Calculated results with some random noise added

approximate r2SCAN meta-GGA gives migration of the phosphorus interstitial in ordered crystalline IGZO (5+ charge state) (remark: In r2SCAN a form with the displaced host atom further from the guest, or the host further rearranged, lies up to 0.3 eV below the lowest compact form) a migration barrier (along [0 1 0]) of 1.85 eV.

approximate r2SCAN meta-GGA gives migration of the aluminum interstitial in diamond-cubic carbon (1+ charge state) a migration barrier (in all three dimensions) of 0.18 eV.

approximate r2SCAN meta-GGA gives migration of the carbon interstitial in fcc gold a migration barrier (in all three dimensions) of 0.67 eV.

approximate HSE06 hybrid DFT gives Na migration by the vacancy mechanism in CaF2 (Fm-3m) (fluorite-type, on Ca's site, paired with a vacancy of Ca, charge -3) (remark: The guest and the vacancy have formal charges of one sign, so they may repel, and be kept together only by the definition) a migration barrier (in all three dimensions) of 2.12 eV.

approximate r2SCAN meta-GGA predicts that migration of the cobalt interstitial in tetragonal tin monoxide (1+ charge state, unpaired electrons: 2) has a migration barrier (within the (0 0 1) plane) of 0.3 eV.

approximate r2SCAN meta-GGA gives Ge migration by the interstitial mechanism in La2O3 (P-3m1) (hexagonal, charge 0) (remark: The lowest form's or the saddle's largest moves, in the smaller cell and then in HSE06, add up to over 0.8 Å, so HSE06's value is less sure) a migration barrier (within the (0 0 1) plane) of 0.41 eV.

approximate r2SCAN meta-GGA gives migration of the palladium interstitial in diamond-cubic silicon (neutral charge state) a migration barrier (in all three dimensions) of 0.01 eV.

approximate HSE06 hybrid DFT gives migration of the potassium interstitial in zircon-type ZrSiO4 (1+ charge state) a migration barrier (along [0 0 1]) of 0.22 eV.

approximate r2SCAN meta-GGA gives migration of the calcium interstitial in zinc-blende boron nitride (2+ charge state) (remark: In r2SCAN a form with the displaced host atom further from the guest, or the host further rearranged, lies up to 0.3 eV below the lowest compact form) a migration barrier (in all three dimensions) of 2.75 eV.

approximate HSE06 hybrid DFT gives migration of the silicon interstitial in bixbyite indium(III) oxide (4+ charge state) a migration barrier (in all three dimensions) of 2.91 eV.

approximate r2SCAN meta-GGA predicts that Cr migration by the interstitial mechanism in ZnTe (F-43m) (zinc-blende, charge 0, unpaired electrons: 4) (remark: The search reached its limit of time before it had tried every likely hop, so a lower path is likelier than usual; In r2SCAN, at the highest saddle, a mostly filled level lies 0.15 eV above the host's conduction edge, so with that method's gap the defect may not hold this charge there; The lowest form's or the saddle's largest moves, in the smaller cell and then in HSE06, add up to over 0.8 Å, so HSE06's value is less sure) has a migration barrier (in all three dimensions) of 0.63 eV.

approximate HSE06 hybrid DFT gives migration of the gold interstitial in orthorhombic yttrium fluoride (1- charge state) a migration barrier (in all three dimensions) of 0.89 eV.

approximate HSE06 hybrid DFT gives migration of the P_{As}–V_{As} pair in zinc-blende gallium arsenide (1- charge state) a migration barrier (in all three dimensions) of 2.53 eV.

approximate r2SCAN meta-GGA predicts that migration of the Hf_{Ge}–V_{Ge} pair in rutile germania (4- charge state) has a migration barrier (along [1 1 0]) of 3.13 eV.

approximate HSE06 hybrid DFT gives migration of the N_{Se}–V_{Se} pair in zinc-blende ZnSe (1+ charge state) a migration barrier (in all three dimensions) of 2.6 eV.